NbCo2Ti6(001) surface (C2/m) by ML-DFT-r2SCAN → work function 3.52 eV
Ru4La3As4 (Immm) by ML-DFT-r2SCAN → plasma frequency 2.58 eV
crystalline MoWC2 on amorphous Al2O3 by ML-DFT-r2SCAN (remark: a learned potential made the glass) → unrelaxed work of adhesion 0.96 J/m²
Mn3Ge9O20 (Cm) by ML-DFT-PBEsol → compression modulus 163 GPa
glassy AlSiYBON (13.9 at.% Al, 13.5 at.% Si, 12.6 at.% Y, 2.1 at.% B, 33.5 at.% O and 24.3 at.% N) by ML-r²SCAN with HSE06's shift (remark: a learned potential made the glass; this method failed a lab check) → predicted Tauc gap 4.51 eV
Zr4FeS8 (C2/m) by ML-DFT-r2SCAN → r2SCAN plasma frequency 2.04 eV
NbTaCu6Se8 (F-43m), substitutional F on the Se site (F_Se) by ML-DFT-HSE06 (remark: further charges may be stable) → ε(0/+) − E_v 1.48 eV
Ca2Au3RhSi4 (P-4m2) by ML-DFT-r2SCAN → plasma frequency 4.82 eV
V3Ge/aluminum nitride (000-1) by ML-DFT-r2SCAN → γ_int 2.39 J/m²
AcBN2 (P-1) by ML-DFT-r2SCAN → ion-clamped dielectric constant (r²SCAN) 5.80
Sc3RuC4 on CdSe(10-10) by ML-DFT-r2SCAN → γ_int -0.91 J/m²
Ca3AsI3 (I4132) by ML-DFT-HSE06 → high-frequency dielectric constant 4.59
Sr4Nb25O40 (P2/m), (001) surface by ML-DFT-r2SCAN → work function 4.54 eV
CdHgSeS (R3m), substitutional Sr on the S site (Sr_S) by ML-DFT-HSE06 (remark: further charges may be stable) → ε(0/+) − E_v 0.63 eV
Y3Sr2O3N2 (I4/mmm) by ML-r²SCAN+rVV10 → plasma frequency 3.07 eV
C17H13BrN4O2S (P-1) by ML-r²SCAN+rVV10 → electron band mass 7.8 m₀
K2Cd3SiAs2O11 (C2/c), at 300 K by ML-DFT-r2SCAN → phonon thermal conductivity of the isotopically pure crystal 0.93 W/m-K
NaLi3SnO4 (I41/a), Na vacancy by ML-r²SCAN with HSE06 band edges (remark: further charges may be stable) → ε(-/0) − E_v 1.42 eV
C9H9ClO (Fdd2) by ML-DFT-HSE06 → predicted band gap E_g 4.35 eV
film of vanadium nitride (100) [Fm-3m] on Ta3B2 (110) [P4/mbm] by ML-r²SCAN+rVV10 (remark: this method failed a lab check) → work of separation (WoS) 3.72 J/m²
Lu2PoGeO4(103) surface (I4/mmm), from the bulk band edges by ML-DFT-HSE06 → VBM depth below vacuum 4.45 eV
glassy LaAlON (27.6 at.% La, 15.5 at.% Al, 41.6 at.% O and 15.4 at.% N) by an ML model of a learned potential → ρ_mass 5.25 g/cc
WSi2N4 monolayer supported on molybdenum (110) by ML-r²SCAN+rVV10 → rigid work of separation 0.88 J/m²
InYSe3 (P2_1/m) by ML-r²SCAN+rVV10 → heat of formation -1.38 eV/atom
In0.8125Ga0.1875As/Al0.5Ga0.5As heterojunction, coherently strained to (001)-oriented InP by ML-HSE06+SOC (remark: this method failed a lab check) → CBO (Al0.5Ga0.5As − In0.8125Ga0.1875As) 0.85 eV
ErAu/gallium nitride (0001) by ML-DFT-r2SCAN → γ_int 0.61 J/m²
Ba2In2O5 (Ima2), neutral Ba vacancy, Ba-rich by ML-DFT-r2SCAN → ΔE_f 8.12 eV
AlPtCoSc (F-43m) by ML-DFT-r2SCAN → plasma frequency 3.97 eV
molybdenum disulfide monolayer supported on PtTe by ML-r²SCAN+rVV10 → rigid work of separation 0.33 J/m²
bilayer FeI3 by ML-r²SCAN+rVV10 (remark: this method failed a lab check) → reversible work of separation per unit interface area 0.215 J/m²
Pnma PtSi(011) on Fd-3m Ge(111), fit 3 by ML-r²SCAN+rVV10 (remark: this method failed a lab check) → work of separation (WoS) 2.10 J/m²
H23C26BrO10 (P42/m), C migration by the vacancy mechanism, charge: 2, path: the easiest by ML-HSE06 on a learned potential's paths → migration energy 1.11 eV